Estimates, from a fitted model

For each compound: ML-estimated bulk modulus [GPa]; ML-estimated enthalpy of formation from the elements [eV/atom]; ML-estimated atomic volume [Å³]; ML-estimated total thermal conductivity [W/(cm K)]; ML-estimated characteristic Debye temperature [kelvin]
Te2S7F6 (P-1, triclinic), 14.9 -0.91 21.2 0.0111 178
Er2Se3O12, 57 -1.80 14.59 0.0280 309
As8Te9, 40.7 -0.05 27.2 0.0119 196
KCrO3, 29.7 -2.01 16.02 0.0202 283
Fe0.9Mn0.1N, 185 -0.24 9.98 0.170 507
CsCuO3, 24.6 -0.86 19.06 0.0208 185
CaBa2MgSi2O8, 103 -3.38 13.42 0.0234 472
CeV2O9Cl, 41.6 -2.30 15.50 0.0224 312
SrCoGa3 (I4mm, tetragonal), 67 -0.43 19.12 0.179 298
Bi0.23Sb1.77Te3, 37.7 -0.13 32.1 0.0117 165
Ni(BH4)2, 19.3 -0.02 8.59 0.0443 360
LuB4Mo, 229 -0.71 10.22 0.150 713
Ba3Lu6Mg2TiTe16, 37.0 -1.45 32.1 0.0059 178
Sc(TaO3)3, 177 -3.27 11.78 0.0315 472
F6FeGeO6, 17.5 -1.37 14.08 0.0164 260
GaPH6CNO5, 29.7 -1.25 9.18 0.0122 381